Rough figures, taken from calculations and perturbed at random

* monoclinic zirconium(IV) oxide (space group P2₁/c), Mg(Zr)–V(O): approximate hybrid DFT (HSE06) (1−/2−) thermodynamic transition level below the conduction band edge -0.09 eV
* tungsten(IV) selenide (space group P6₃/mmc), migration of the aluminum interstitial, bulk 2H, +1 charge state: approximate DFT (r2SCAN) 2D migration barrier in the (0 0 1) plane 1.02 eV
* ferroelectric orthorhombic hafnium(IV) oxide, Si(Hf)–Y(Hf): approximate hybrid DFT (HSE06) binding energy E_b for Fermi energy at mid-gap (positive = bound) 0.44 eV
* cubic yttrium sesquioxide (space group Ia3̄), N(O)–V(O): approximate hybrid DFT (HSE06) (remark: N_O–v_O(+6) has rearranged away from the named sites; N_O–v_O(+6) may not be converged) binding energy E_b for N(O)•••• + V(O)•• -> (N(O)-V(O))•••••• (positive = bound) -1.78 eV
* wurtzite GaN (space group P63mc), Mn on Ga's site next to a vacancy of Ga: approximate hybrid DFT (HSE06) binding energy E_b for Mn(Ga)′ + V(Ga)′′ -> (Mn(Ga)-V(Ga))′′′ (positive = bound) -0.2 eV
* indium monophosphide (space group F4̄3m), calcium–vacancy pair moving on the indium sublattice, zinc-blende, -4 charge state: approximate DFT (r2SCAN) (remark: The guest and the vacancy have formal charges of one sign, so they may repel, and be kept together only by the definition) energy barrier for three-dimensional migration 1.72 eV
* h-boron nitride, Be(B)–V(N): approximate hybrid DFT (HSE06) (2+/0) thermodynamic transition level above the valence band edge 0.24 eV
* wurtzite AlN (space group P63mc), Ca on Al's site next to Mg on Al's site: approximate hybrid DFT (HSE06) binding energy E_b for Ca(Al)• + Mg(Al)× -> (Ca(Al)-Mg(Al))• (positive = bound) 0.43 eV
* diamond cubic elemental silicon, C(Si)–Pt(Si): approximate hybrid DFT (HSE06) binding energy E_b for neutral pair from neutral constituents (positive = bound) 1.12 eV
* yttrium aluminium garnet (space group Ia3̄d), chlorine–vacancy pair moving on the oxygen sublattice, garnet, +1 charge state: approximate DFT (r2SCAN) (remark: At the highest saddle the closed shell isn't the lowest electronic state) energy barrier for three-dimensional migration 3.57 eV
* corundum (aluminum(III) oxide), Ca(Al)–Hf(Al): approximate hybrid DFT (HSE06) binding energy E_b for Ca(Al)• + Hf(Al)• -> (Ca(Al)-Hf(Al))•• (positive = bound) -0.04 eV
* zinc-blende gallium monoarsenide (space group F4̄3m), V(Ga)–Hᵢ: approximate hybrid DFT (HSE06) (remark: v_Ga–H_i can rearrange into a lower defect) (1−/2−) thermodynamic transition level above the valence band edge 0.36 eV
* zinc-blende gallium monophosphide, Hᵢ–Hᵢ: approximate hybrid DFT (HSE06) (remark: at or just beyond a band edge in HSE06) (2+/0) thermodynamic transition level above the valence band edge 0.04 eV
* α-quartz silicon(IV) oxide (space group P3₂21), Sn(Si)–V(Si): approximate hybrid DFT (HSE06) (remark: Sn_Si–v_Si(-1) can rearrange into a lower defect; Sn_Si–v_Si can rearrange into a lower defect) binding energy E_b for Sn(Si)× + V(Si)′ -> (Sn(Si)-V(Si))′ (positive = bound) 2.29 eV
* 4H-carborundum, P(C)–Sc(Si): approximate hybrid DFT (HSE06) binding energy E_b for P(C)• + Sc(Si)× -> (P(C)-Sc(Si))• (positive = bound) 0.21 eV
* β-trisilicon tetranitride, Ti(Si)–V(N): approximate hybrid DFT (HSE06) (2−/3−) thermodynamic transition level below the conduction band edge -0.07 eV
* rutile TiO2 (space group P42/mnm), Al on Ti's site next to interstitial H: approximate hybrid DFT (HSE06) (remark: sensitive to the host's soft mode) (1+/0) thermodynamic transition level above the valence band edge 0.46 eV
* rutile germanium(IV) oxide (space group P4₂/mnm), As(Ge)–V(O): approximate hybrid DFT (HSE06) (3+/1+) thermodynamic transition level above the valence band edge 1.43 eV
* lanthanum aluminium oxide (space group R3̄c), migration of the germanium interstitial, rhombohedral, neutral: approximate DFT (r2SCAN) (remark: r2SCAN's barrier changed by -0.39 eV from the smaller supercell to the larger, so it may not be converged in the cell's size) energy barrier for three-dimensional migration 2.13 eV
* indium gallium zinc oxide (space group P2/m), Si(Ga)–V(Zn), ordered alloy: approximate hybrid DFT (HSE06) (remark: the host may rearrange around v_Zn(0)) binding energy E_b for neutral pair from neutral constituents (positive = bound) 2.13 eV
* beta-Ga2O3 (space group C2/m), Hf on Ga's site next to S on O's site: approximate hybrid DFT (HSE06) (remark: Hf_Ga–S_O(+5) may not be converged; the host may rearrange around Hf_Ga–S_O(+5)) (5+/3+) thermodynamic transition level above the valence band edge 0.78 eV
* zinc-blende SiGe (space group F-43m), vacancy of Si next to interstitial O, an ordered alloy: approximate hybrid DFT (HSE06) (remark: v_Si–O_i(-1) can rearrange into a lower defect) binding energy E_b for Fermi energy at mid-gap (positive = bound) 1.39 eV
* Nb (space group Im-3m), Zn migration by the vacancy mechanism, bcc, on Nb's site, paired with a vacancy of Nb: approximate DFT (r2SCAN) energy barrier for three-dimensional migration 0.88 eV
* wurtzite zinc monoxide (space group P6₃mc), Hᵢ–Hᵢ: approximate hybrid DFT (HSE06) binding energy E_b for Fermi energy at mid-gap (positive = bound) -0.16 eV